ML-r²SCAN+rVV10 with HSE06 band edges gives the Ar(100)/GeS(100) heterojunction a VBM of Ar relative to GeS of -5.8 eV.
ML-r2SCAN gives amorphous Si19In35Se46 (remark: a learned potential made the glass) a DC dielectric constant of 19.
ML-r2SCAN predicts that the (11-24) surface of Zr2GeTe (P63/mmc) has a surface energy per unit area of 1.2 J/m2.
ML-r²SCAN+rVV10 predicts that glassy In2O3-SiO2 (30.5 mol% SiO2, balance In2O3) (remark: a learned potential made the glass) has a per-atom formation energy of -2.0 eV/atom.